Estimates from a network trained on simulations for possibly hypothetical materials (not simulated directly)

ML-r2SCAN+rVV10 with HSE06 band edges run on AgMg(110) on a Zr-terminated CaZrO3(010) substrate finished: Schottky barrier height for electrons = 1.55 eV